Formula	Symmetry	System	Theory	VBM depth below vacuum [eV]
tetragonal sodium disulfide (NaS)	I4/mcm	(110) slab	ML-r2SCAN+rVV10	3.39
Hf6OsMo11O48	Cm	(010) surface	ML-r2SCAN+rVV10	7.09
orthorhombic Li$_6$AgAsSe$_6$(010)	Pmn2$_1$	-	ML-r2SCAN+rVV10	5.46
CsSrAs	P4/nmm	(001) surface	ML-r2SCAN+rVV10	2.08
CdTi2Cl6	P-31m	(0001) surface	ML-r2SCAN+rVV10	4.50
cubic ruthenium diselenide (RuSe$_2$)	Pa-3	(100) slab	ML-r2SCAN+rVV10	5.17
monoclinic Ba$_2$ZnAlO$_3$(PO$_4$)	P2$_1$	(101) slab	ML-DFT (r2SCAN)	4.93
orthorhombic magnesium aluminate (MgAl$_2$O$_4$)	Pmma	(011) slab	ML-DFT (r2SCAN)	6.39